Estimates, from a fitted model

For each compound: ML-estimated refraction index; ML-estimated enthalpy of formation [eV/atom]; ML-estimated band gap [eV]; ML-estimated modulus of compression [GPa]
Fe(HO)₃: 1.90 -1.26 2.85 59
Ba₄Cd₃P₃Ge₂F₃₇: 1.42 -3.12 7.41 37.7
Pt(CH3)2Cl2: 1.75 -0.31 3.24 12.8
Rb2SnF6 [Fm-3m]: 1.41 -2.97 7.62 21.7
Na₂MoO₃: 2.15 -2.04 1.51 85
CuH₄Co₂(BrO₂)₂ [P4mm]: 1.90 -1.04 2.41 34.4
NaAlS₂: 1.98 -1.47 4.34 34.1
KLuBrCl₃: 1.67 -2.38 6.01 19.0
Ba₂Gd₂Fe₄O₁₁: 2.30 -2.62 1.98 138
La₆Mg₃S₁₄: 2.55 -2.15 2.66 68
MnEu₃Fe₅S₁₂Te₂: 3.12 -1.04 0.77 50
Y₂Si₃.₄Ge₀.₆N₆C: 2.31 -1.29 3.69 150
CdSe0.9S0.1: 2.52 -0.73 1.74 54
Tb₂Sc₃Bi₃O₁₂: 2.26 -2.84 2.84 110
TePBr: 3.12 -0.20 1.84 19.2
KZnAlO₃: 1.69 -2.55 4.95 83
Zr₀.₆₂Al₀.₃₈O₁.₉₁₇₄: 2.04 -3.67 5.50 194
NaLiSeO4: 1.54 -1.61 5.06 38.0
Bi₀.₁₂Sb₁.₈₈S₃: 3.85 -0.28 1.56 29.4
CaCl₂O₆: 1.54 -0.84 7.60 24.6
Na₀.₇₅Mn₀.₈₅Fe₀.₁₅O₂: 2.23 -1.98 1.59 111
La₃Fe₅O₁₂: 2.24 -2.56 2.02 140
CaY₂O₄: 1.93 -3.74 5.65 121
CaNb4O11: 2.29 -3.00 3.71 167
Rb₂CuH₄Br₄O₂ [P4₂/mnm]: 1.71 -1.20 2.61 15.9
Tb₂Zn₂S₅: 2.54 -1.73 2.82 69
V₂Cu₄SeO₁₂: 2.07 -1.42 2.07 62
MgSeO₅H₂: 1.60 -1.51 5.40 47.9
CaTi0.7Sn0.3Si2O7: 1.76 -3.14 4.27 129
K₄O₁₂Si₅: 1.51 -2.93 6.92 47.8
Ca₃Ga₂As₄: 3.31 -0.94 1.19 53
K₂MgNi₃F₁₀: 1.45 -2.76 5.31 73